Estimates for ideal, clean interfaces

We ran estimated r²SCAN+rVV10 on a film of cubic BaSe(100) on cubic PrN(100) and found that its work of separation (WoS) is 0.5 J/m².
When a film of cubic Laves phase ScNi2(111) on cubic GeTe(111) is calculated with estimated r²SCAN+rVV10 (remark: this method failed a lab check: work of separation), the work of separation (WoS) is 2.78 J/m².
When I41/a SrWO4(001) on Pnma CaMnO3(010) is calculated with estimated r²SCAN+rVV10, the work of separation (WoS) is 1.5 J/m².
When a film of tetragonal Ta2Si(101) on hexagonal Zr5Al3C(10-11) is calculated with estimated r²SCAN+rVV10, the work of separation (WoS) is 4.05 J/m².
We ran estimated r²SCAN+rVV10 on a film of orthorhombic HfSi(001) on antifluorite Na2O(111) (remark: this method failed a lab check: work of separation) and found that its work of separation (WoS) is 1.81 J/m².
We ran estimated r²SCAN+rVV10 on TaC(110) covered by Fe(110) (remark: this method has passed no lab check, and failed one on pairs that react) and found that its interfacial cleavage energy is 4.74 J/m².
We ran estimated r²SCAN+rVV10 on a film of face-centered cubic Au(100) on rhombohedral As(0001) and found that its work of separation (WoS) is 1.2 J/m².
When a film of hexagonal TiB2(10-11) on cubic CdSe(111)A is calculated with estimated r²SCAN+rVV10 (remark: this method failed a lab check: work of separation), the work of separation (WoS) is 1.17 J/m².
When a film of tetragonal LaCuOS(001) on cubic CdS(110) is calculated with estimated r²SCAN+rVV10, the work of separation (WoS) is 0.83 J/m².
We ran estimated r²SCAN+rVV10 on YVO4(110) covered by Sb(0001) (remark: this method failed a lab check: a work of adhesion's change between two substrates) and found that its interfacial cleavage energy is 0.28 J/m².
We ran estimated r²SCAN+rVV10 on I4/mmm K2MgH4(001) on P-4m2 AlInAs2(100) [zincblende (110)] and found that its work of separation (WoS) is 0.46 J/m².
We ran estimated r²SCAN+rVV10 on a film of hexagonal MoSe2(0001) on orthorhombic OsP2(001) and found that its work of separation (WoS) is 0.88 J/m².
When a film of orthorhombic NiSi(111) on cubic HoTe(100) is calculated with estimated r²SCAN+rVV10, the work of separation (WoS) is 2.01 J/m².
When a film of cubic TiIr3(110) on β-Mg2Si(111) is calculated with estimated r²SCAN+rVV10 (remark: this method failed a lab check: work of separation), the work of separation (WoS) is 3.82 J/m².
We ran estimated r²SCAN+rVV10 on a film of face-centered cubic Pt(100) on tetragonal Ba2CaWO6(001) (remark: this method failed a lab check: work of separation) and found that its work of separation (WoS) is 1.59 J/m².
We ran estimated r²SCAN+rVV10 on a film of wurtzite CuI(10-10) on rhombohedral Al2O3(0001) and found that its work of separation (WoS) is 0.56 J/m².